Estimates for ideal, clean interfaces

cubic LaMg(100)/cubic ScAl3(110)
functional: ML-estimated r2SCAN+rVV10
W_sep: 2.41 J m-2